Surrogate-model predictions

Rb2SnCl6(100) covered by Ta2Se3(10-1)
functional: ML-r2SCAN+rVV10
remark: this method failed a lab check: work of separation
work of separation per unit area: 0.24 J/m^2

P-62m Pt2Ge(10-10) on I-42d CdSnP2(110)
functional: ML-r2SCAN+rVV10
remark: this method failed a lab check: work of separation
work of separation per unit area: 2.14 J/m^2

ScPt(110) covered by Sm(0001)
functional: ML-r2SCAN+rVV10
work of separation per unit area: 2.51 J/m^2

PrAlO3(01-12) covered by Cu(111)
functional: ML-r2SCAN+rVV10
remark: this method failed a lab check: work of separation
work of separation per unit area: 1.07 J/m^2

Ta5Si3(110) covered by Cu2GeTe3(121)
functional: ML-r2SCAN+rVV10
work of separation per unit area: 3.1 J/m^2

In(101) covered by Pd(100)
functional: ML-r2SCAN+rVV10
work of separation per unit area: 3.55 J/m^2

C2/m Gd3BiO3(100) on Pm-3m BaSnO3(110)
functional: ML-r2SCAN+rVV10
work of separation per unit area: 2.24 J/m^2

Cmcm CrB(111) on I41md NbP(001)
functional: ML-r2SCAN+rVV10
work of separation per unit area: 4.67 J/m^2